## single-layer MoS₂ contacted by Cu(110)
ML-r2SCAN+rVV10 results
unrelaxed work of separation: 1.13 J/m²

## glassy Te₀.₇₁Y₀.₁₄Sb₀.₀₉S₀.₀₆
ML-r2SCAN+rVV10 results
remark: a learned potential made the glass
formation energy: -0.28 eV/atom

## orthorhombic AlFeO₅Sn in Cmc2₁, at a temperature of 300 K
ML-r2SCAN+U results
isotopically pure lattice thermal conductivity: 13.8 W/(m K)

## ZnH4C4O4 in C2/c
ML-DFT-r2SCAN results
electronic permittivity: 2.39